Output of a DFT surrogate for real and hypothetical materials (not calculations)

tetragonal Zn2GeSiP4 (space group I-4), Al dopant on a Ge site by ML-HSE06 (remark: further charges may be stable) → (0/-1) thermodynamic transition level above the valence band edge 0.04 eV
NbFeSb (space group F-43m), Sn on Sb's site by ML-r²SCAN with HSE06 band edges (remark: further charges may be stable) → (0/-1) thermodynamic transition level above the valence band edge 0.00 eV
trigonal TlPt2Se3 (space group P-3m1), N dopant on a Se site by ML-HSE06 (remark: further charges may be stable) → (0/-1) thermodynamic transition level above the valence band edge 0.63 eV
tetragonal Mg2Zn3SeS4 (space group I-4m2), F dopant on a Se site by ML-HSE06 (remark: further charges may be stable) → (0/-1) thermodynamic transition level above the valence band edge 2.95 eV
orthorhombic Ba2In5P5 (space group Pnma), Ge dopant on a P site by ML-r²SCAN+rVV10 with HSE06 band edges (remark: further charges may be stable) → (0/-1) thermodynamic transition level above the valence band edge 0.02 eV
GaF3 (space group Pm-3m), Zn on Ga's site by ML-HSE06 (remark: further charges may be stable) → (0/-1) thermodynamic transition level above the valence band edge 1.50 eV
orthorhombic InGa2N3 (space group Cmc2_1), C dopant on a N site by ML-r²SCAN with HSE06 band edges (remark: further charges may be stable) → (0/-1) thermodynamic transition level above the valence band edge 0.87 eV
orthorhombic Rb2Li14Ti3O14 (space group Immm), Ti monovacancy by ML-r²SCAN with HSE06 band edges (remark: further charges may be stable) → (0/-1) thermodynamic transition level above the valence band edge 2.02 eV
GeSe2 (space group I-42d), Se on Ge's site by ML-r²SCAN+rVV10 with HSE06 band edges (remark: further charges may be stable) → (0/-1) thermodynamic transition level above the valence band edge 1.53 eV
monoclinic BaCdP4O12 (space group P2_1/c), P monovacancy by ML-HSE06 (remark: further charges may be stable) → (0/-1) thermodynamic transition level above the valence band edge 2.76 eV
Ga3AlSb4 (space group P-43m), Mg on Ga's site by ML-HSE06 (remark: further charges may be stable) → (0/-1) thermodynamic transition level above the valence band edge 0.02 eV
triclinic bismuth thiophosphate (BiPS4) (space group P-1), S monovacancy by ML-r²SCAN+rVV10 with HSE06 band edges (remark: further charges may be stable) → (0/-1) thermodynamic transition level above the valence band edge 2.10 eV
rhombohedral Sr6CaZr(GaO3)6 (space group R-3), O monovacancy by ML-DD-RSH-CAM (remark: further charges may be stable) → (0/-1) thermodynamic transition level above the valence band edge 6.58 eV
orthorhombic SrSe3 (space group Aea2), N dopant on a Se site by ML-HSE06 (remark: further charges may be stable) → (0/-1) thermodynamic transition level above the valence band edge 0.77 eV
orthorhombic barium digermanide (BaGe2) (space group Pnma), In dopant on a Ge site by ML-r²SCAN with HSE06 band edges (remark: further charges may be stable) → (0/-1) thermodynamic transition level above the valence band edge 0.37 eV
rhombohedral Zn3DyAlO6 (space group R3m), Li dopant on a Zn site by ML-DD-RSH-CAM (remark: further charges may be stable; 4f levels left out) → (0/-1) thermodynamic transition level above the valence band edge 1.91 eV